Surrogate-model predictions

I-42d MgSiAs2(101) on P42/mnm MgSb2O6(101) by surrogate r2SCAN+rVV10 => work of separation 1.38 J/m²